Estimates for ideal, clean interfaces

{"compound": "hexagonal Co(10-11)/cubic ZrRh3(100)", "method": "ML-predicted r²SCAN+rVV10", "interfacial work of separation [J/m²]": 4.2}
{"compound": "Fd-3m LaMg2(100) on Fm-3m VN(100)", "method": "ML-predicted r²SCAN+rVV10", "interfacial work of separation [J/m²]": 1.65}
{"compound": "Zn(0001) on Sc-ended ScB2(0001) (aluminium diboride structure)", "method": "ML-predicted r²SCAN+rVV10", "remark": "this method has passed no lab check, and failed one on pairs that react", "interfacial work of separation [J/m²]": 2.42}
{"compound": "Ta-terminated Ta2AlC(0001)/Sb(0001) interface", "method": "ML-predicted r²SCAN+rVV10", "remark": "this method has passed no lab check, and failed one on pairs that react", "interfacial work of separation [J/m²]": 1.98}
{"compound": "P42/mnm V8N(100) on Fm-3m HfN(100)", "method": "ML-predicted r²SCAN+rVV10", "interfacial work of separation [J/m²]": 3.66}
{"compound": "R3m MoS2(0001) on Cmcm DyCl3(001)", "method": "ML-predicted r²SCAN+rVV10", "interfacial work of separation [J/m²]": 0.18}
{"compound": "ZrO2-terminated BaZrO3(001)/La(001) interface", "method": "ML-predicted r²SCAN+rVV10", "remark": "this method failed a lab check: a work of adhesion's change between two substrates", "interfacial work of separation [J/m²]": 1.67}
{"compound": "I4/m Ta4N5(100) on I4/mmm Ba2ZnN2(101)", "method": "ML-predicted r²SCAN+rVV10", "remark": "this method failed a lab check: work of separation", "interfacial work of separation [J/m²]": 2.31}
{"compound": "cementite-type Cr3C(010)/hexagonal ZnO(10-10)", "method": "ML-predicted r²SCAN+rVV10", "remark": "this method failed a lab check: work of separation", "interfacial work of separation [J/m²]": 2.91}
{"compound": "orthorhombic BaPd(010)/tetragonal SnO2(101)", "method": "ML-predicted r²SCAN+rVV10", "remark": "this method failed a lab check: work of separation", "interfacial work of separation [J/m²]": 1.61}
{"compound": "TiSi-terminated Ti5Si3(0001)/Re(0001) interface", "method": "ML-predicted r²SCAN+rVV10", "remark": "this method has passed no lab check, and failed one on pairs that react", "interfacial work of separation [J/m²]": 4.88}
{"compound": "cubic ZrN(100)/cubic Li2AgSb(110)", "method": "ML-predicted r²SCAN+rVV10", "remark": "this method failed a lab check: work of separation", "interfacial work of separation [J/m²]": 1.22}
{"compound": "orthorhombic IrSi(010)/cubic CdSe(110)", "method": "ML-predicted r²SCAN+rVV10", "remark": "this method failed a lab check: work of separation", "interfacial work of separation [J/m²]": 1.39}
{"compound": "cubic ZrIr3(100)/bcc Cs(100)", "method": "ML-predicted r²SCAN+rVV10", "interfacial work of separation [J/m²]": 1.61}
{"compound": "hexagonal NbN(10-11)/monoclinic Ir4Si5(100)", "method": "ML-predicted r²SCAN+rVV10", "interfacial work of separation [J/m²]": 3.18}
{"compound": "tetragonal FePd(101)/trirutile MgTa2O6(101)", "method": "ML-predicted r²SCAN+rVV10", "remark": "this method failed a lab check: work of separation", "interfacial work of separation [J/m²]": 1.08}
{"compound": "P63/mmc V2AlC(0001) on Pm-3m CsCl(110)", "method": "ML-predicted r²SCAN+rVV10", "remark": "this method failed a lab check: work of separation", "interfacial work of separation [J/m²]": 0.58}
{"compound": "orthorhombic MoP2(010)/hexagonal Zr(10-11)", "method": "ML-predicted r²SCAN+rVV10", "interfacial work of separation [J/m²]": 3.84}
{"compound": "PbFCl-type LaSF(101)/δ-ZnCl2(010)", "method": "ML-predicted r²SCAN+rVV10", "interfacial work of separation [J/m²]": 0.7}
{"compound": "cubic CoGa(111)/1T-PtTe2(0001)", "method": "ML-predicted r²SCAN+rVV10", "interfacial work of separation [J/m²]": 2.17}
{"compound": "hexagonal Ru(0001)/bcc Mo(110)", "method": "ML-predicted r²SCAN+rVV10", "interfacial work of separation [J/m²]": 5.48}
{"compound": "tetragonal Sn(110)/antiperovskite Na3OCl(110)", "method": "ML-predicted r²SCAN+rVV10", "remark": "this method failed a lab check: work of separation", "interfacial work of separation [J/m²]": 0.63}
{"compound": "cubic LuMg(110)/hexagonal Hf(10-10)", "method": "ML-predicted r²SCAN+rVV10", "interfacial work of separation [J/m²]": 2.84}
{"compound": "cubic SiGe(110)/monoclinic MgV2O6(001)", "method": "ML-predicted r²SCAN+rVV10", "interfacial work of separation [J/m²]": 0.87}
{"compound": "orthorhombic NiSi(001)/cubic Nb3Ge(100)", "method": "ML-predicted r²SCAN+rVV10", "interfacial work of separation [J/m²]": 4.19}
{"compound": "monoclinic Ni5Ge3(110)/tetragonal Mn2Au(103)", "method": "ML-predicted r²SCAN+rVV10", "interfacial work of separation [J/m²]": 2.79}
{"compound": "cubic Cu3NbSe4(100)/tetragonal SrO2(001)", "method": "ML-predicted r²SCAN+rVV10", "interfacial work of separation [J/m²]": 0.57}
{"compound": "cubic AlAs(111)A/cubic SrF2(111)", "method": "ML-predicted r²SCAN+rVV10", "interfacial work of separation [J/m²]": 1.12}
{"compound": "AlN(11−20)/RuAl(110) interface", "method": "ML-predicted r²SCAN+rVV10", "remark": "this method failed its lab check", "interfacial work of separation [J/m²]": 2.4}
{"compound": "chalcopyrite AgAlTe2(101)/rock-salt NaI(110)", "method": "ML-predicted r²SCAN+rVV10", "interfacial work of separation [J/m²]": 0.31}
{"compound": "Pm-3m TmAu(110) on Fm-3m Pt(111)", "method": "ML-predicted r²SCAN+rVV10", "interfacial work of separation [J/m²]": 4.37}
{"compound": "rhombohedral B6As(01-12)/orthorhombic Ag2SeO4(001)", "method": "ML-predicted r²SCAN+rVV10", "interfacial work of separation [J/m²]": 2.89}